Estimated by a model fitted to DFT

zinc-blende InP, Be_In substitution beside boron substituting for indium by ML-predicted HSE06 -> binding energy in the neutral charge state -0.16 eV
alpha-Al2O3 (R-3c), Cd substituting for Al paired with a vacancy on the Al sublattice at nearest-neighbour distance by ML-HSE06 -> binding energy (Fermi level at the valence band's top) 0.02 eV
alpha-quartz silica (#154), defect pair of a Na interstitial and a vanadium interstitial by estimated DFT-HSE06 -> E_bind for Na_i (q = +1) + vanadium_i (q = 0) -> (Na_i–vanadium_i) (q = +1) (positive if bound) 0.45 eV
wurtzite GaN, C on N's site next to interstitial K by surrogate HSE06 -> complex binding energy for total charge 0 0.67 eV
bixbyite Y2O3, W_Y substitutional defect immediately neighbouring the O_i defect by ML-HSE06 -> reaction energy gain for W_Y(+3) + O_i(-2) → W_Y–O_i(+1) 2.33 eV
sphalerite-type CdTe, As_Cd-Si_Cd complex by estimated HSE06 -> binding energy (attraction positive) for As_Cd(+1) + Si_Cd(+2) → As_Cd–Si_Cd(+3) -0.24 eV
bixbyite In2O3 (Ia-3), gallium replacing an oxygen atom beside aluminum on the indium site by ML-predicted HSE06 -> binding energy (attraction positive) for Al_In(0) + Ga_O(+1) → Al_In–Ga_O(+1) 0.94 eV
4H-SiC (P63mc), first-neighbour pair formed by Co at an interstitial site and an interstitial Na atom by ML-HSE06 -> binding energy (positive if they attract) (Co_i(-1) + Na_i(+1) → Co_i–Na_i(0)) 0.86 eV